compound & symmetry & theory & intrinsic resistivity at 300 K [μΩ·cm] \\
\hline
MgIn6Sn & P-6m2 & ML-r2SCAN & 19.0 \\
Cu1 Ni7 S1 Te7 & P2/c, No. 13 & ML-r2SCAN & 61 \\
Si4 Zr3 & R-3m, No. 166 & ML-r2SCAN & 24.0 \\
Y5Ti2Si6Ni19 & P3 & ML-r2SCAN & 82 \\
Li14Zr3Cu2O5 & Cm & ML-r2SCAN & 42.0 \\
Hf4 Pt1 Si5 & Cm, No. 8 & ML-PBEsol & 48 \\
Mn3Ga14FeAs7Pd42 & P-3m1 & ML-r2SCAN & 38.5 \\
Ni1 Sn2 Y1 & Amm2, No. 38 & ML-r2SCAN & 29.2 \\
N1 Sc2 Se1 & P6$_{3}$/mmc, No. 194 & ML-r2SCAN & 30.6 \\
P2 Sc3 Si2 Y3 & Pm-3m, No. 221 & ML-r2SCAN & 67 \\
ScPd3 & Pm-3m & ML-r2SCAN & 10.5 \\
Co1 Pt1 Si4 & P4/mmm, No. 123 & ML-PBEsol & 11.2 \\
YCu3P2 & P-3m1 & ML-r2SCAN & 32.2 \\
As1 Se1 Y2 & P6$_{3}$/mmc, No. 194 & ML-r2SCAN & 26.5 \\
In2 Zn1 & Fm-3m, No. 225 & ML-r2SCAN & 8.4 \\
Gd2Mo2C3 & C2/m & ML-r2SCAN & 64 \\
Si1 Te1 Zr1 & P4/nmm, No. 129 & ML-PBEsol+SOC & 19.7 \\
Ga3 Gd1 O1 & Pm-3m, No. 221 & ML-PBEsol & 30.0 \\
Co1 Fe7 Hf1 Sb8 Sc7 & Cm, No. 8 & ML-PBEsol+SOC & 111 \\
alpha-Pt$_{2}$Si & - & ML-PBEsol+SOC & 4.8 \\
Be2 Fe9 Ge4 Ru3 & P-3, No. 147 & ML-r2SCAN & 61 \\
In1 Li2 Pt1 & P6$_{3}$/mmc, No. 194 & ML-PBEsol & 13.7 \\
In7 Si1 & Pm, No. 6 & ML-r2SCAN & 22.1 \\
As1 Cr1 Pd1 & P-62m, No. 189 & ML-PBEsol & 80 \\
In1 Zn2 Zr2 & Cmmm, No. 65 & ML-r2SCAN & 37.5 \\
Pb1 Pt3 Re2 Tb1 & Fm-3m, No. 225 & ML-PBEsol+SOC & 124 \\
Mg2 Mo1 Ti3 W2 & Fm-3m, No. 225 & ML-PBEsol+SOC & 61 \\
Al1 H2 Mg2 Pd3 & R3, No. 146 & ML-r2SCAN & 11.4 \\
YIr2Ga3 & Cmcm & ML-r2SCAN & 33.1 \\
Dy4 Pt1 Sn3 & Cmmm, No. 65 & ML-r2SCAN & 54 \\
Al1 Rh3 Ti4 & Im-3m, No. 229 & ML-PBEsol & 62 \\
Al1 Au1 Si1 & F-43m, No. 216 & ML-r2SCAN & 17.3 \\